## amorphous 43ZrO2·37.6TiO2·7.5Y2O3·11.8SiO2
ML-DFT-r2SCAN results
remark: a learned potential made the glass
static dielectric constant ε0: 21

## amorphous B49Mn42K9 oxide
ML-DFT-r2SCAN results
remark: a learned potential made the glass
static dielectric constant ε0: 8

## amorphous Ti74Se26 oxide
ML-DFT-r2SCAN results
remark: a learned potential made the glass
static dielectric constant ε0: 23

## amorphous Ca0.45Si0.36Al0.19O0.919N0.357
ML-DFT-r2SCAN results
remark: a learned potential made the glass
static dielectric constant ε0: 11

## amorphous 63.7HfO2·26.4TiO2·9.9Nb2O5
ML-DFT-r2SCAN results
remark: a learned potential made the glass
static dielectric constant ε0: 22

## amorphous P38Si22B22Al18 oxynitride with 42% N
ML-DFT-r2SCAN results
remark: a learned potential made the glass
static dielectric constant ε0: 6.0

## amorphous Na0.7B0.3O0.055N0.497
ML-DFT-r2SCAN results
remark: a learned potential made the glass
static dielectric constant ε0: 8

## amorphous Fe55Si25Y12Zn8 oxide
ML-DFT-r2SCAN results
remark: a learned potential made the glass
static dielectric constant ε0: 12

## amorphous 64.6SnO2·24.2In2O3·11.2WO3
ML-DFT-r2SCAN results
remark: a learned potential made the glass
static dielectric constant ε0: 16

## amorphous 47.1P2O5·44.1SnO2·8.8ZrO2
ML-DFT-r2SCAN results
remark: a learned potential made the glass
static dielectric constant ε0: 7.4

## amorphous Ge35Hf30In21Sn14 oxide
ML-DFT-r2SCAN results
remark: a learned potential made the glass
static dielectric constant ε0: 13

## amorphous B72H28 oxide
ML-DFT-r2SCAN results
remark: a learned potential made the glass
static dielectric constant ε0: 4.0